Q: What does ML-r²SCAN give for the (100) surface of BaSb2O6 (P4/mmm)?
A: The E_vac − E_VBM is 6.99 eV.

Task: estimate the ML-r²SCAN result for a (120)-oriented orthorhombic AlSiCN surface (Pna2₁).
Answer: E_vac − E_VBM 5.09 eV

Task: estimate the ML-r²SCAN result for the (0001) surface of MgHg4O4 (R3).
Answer: E_vac − E_VBM 5.97 eV

Q: What does ML-r²SCAN give for a (100)-oriented monoclinic CdPb₂S₃ surface (P2₁/m)?
A: The E_vac − E_VBM is 4.93 eV.

Q: What does ML-r2SCAN+rVV10 give for a (100)-oriented monoclinic EuCsAsTe₃ surface (P2₁/c)?
A: The E_vac − E_VBM is 2.32 eV.

Q: What does ML-r2SCAN+rVV10 give for a (210)-oriented tetragonal ordered Mg₀.₈Zn₀.₂O surface (I4̄)?
A: The E_vac − E_VBM is 5.59 eV.

Q: What does ML-r²SCAN give for a (101̄)-oriented double perovskite LuCa₂SbO₆ surface?
A: The E_vac − E_VBM is 5.81 eV.

Q: What does ML-r²SCAN give for a (0001)-oriented trigonal PbTl₂S₂ surface (P3̄m1)?
A: The E_vac − E_VBM is 3.83 eV.

Task: estimate the ML-r2SCAN+rVV10 result for a (101̄2)-oriented trigonal Ag₁₂Cs₂Te₇ surface (P3̄).
Answer: E_vac − E_VBM 4.56 eV

Q: What does ML-r²SCAN give for a (010)-oriented orthorhombic RuTi₂O₆ surface (Pbcn)?
A: The E_vac − E_VBM is 6.14 eV.

Task: estimate the ML-r²SCAN result for a (010)-oriented monoclinic V₄CuO₁₁ surface (Cm).
Answer: E_vac − E_VBM 7.62 eV

Task: estimate the ML-r²SCAN result for a (213̄0)-oriented hexagonal Tl₃SbO₃ surface (P6₃mc).
Answer: E_vac − E_VBM 4.74 eV

Q: What does ML-r2SCAN+U+rVV10 give for a (101)-oriented tetragonal VCsO₃ surface (P4̄)?
A: The E_vac − E_VBM is 6.15 eV.

Q: What does ML-r2SCAN+rVV10 give for a (110)-oriented orthorhombic BeLuRbS₃ surface (Cmcm)?
A: The E_vac − E_VBM is 4.96 eV.

Q: What does ML-r²SCAN give for a (101)-oriented tetragonal AlGaYbSe₂S₂ surface (P4)?
A: The E_vac − E_VBM is 4.23 eV.

Q: What does ML-r²SCAN give for a (010)-oriented monoclinic Ba₂B₅O₁₀H surface (P2₁/c)?
A: The E_vac − E_VBM is 5.68 eV.

Task: estimate the ML-r²SCAN result for a (103)-oriented tetragonal AlTlRb₂O₄ surface (I4̄).
Answer: E_vac − E_VBM 4.00 eV

Q: What does ML-r²SCAN give for a (116)-oriented tetragonal Gd₂O₂Te surface (I4/mmm)?
A: The E_vac − E_VBM is 3.97 eV.

Q: What does ML-r2SCAN+U give for the (1-11) surface of KCu2Sc3O4(BO3)2 (P-1)?
A: The E_vac − E_VBM is 5.28 eV.

Task: estimate the ML-r²SCAN result for a (100)-oriented orthorhombic Ti₃Ag₂Lu₂O₁₀ surface (Cmce).
Answer: E_vac − E_VBM 5.70 eV

Task: estimate the ML-r²SCAN result for a (101̄2)-oriented trigonal UCrAcO₆ surface (P3̄1c).
Answer: E_vac − E_VBM 4.84 eV

Task: estimate the ML-r²SCAN result for a (112̄0)-oriented rhombohedral Al₂GaGe₂As₃ surface (R3m).
Answer: E_vac − E_VBM 5.12 eV

Q: What does ML-r²SCAN give for a (010)-oriented triclinic W₇SnCa₂₃PoO₄₈ surface (P1̄)?
A: The E_vac − E_VBM is 4.72 eV.

Task: estimate the ML-r²SCAN result for a (101)-oriented orthorhombic Mo₃Ac₂O₁₂ surface (C222).
Answer: E_vac − E_VBM 7.37 eV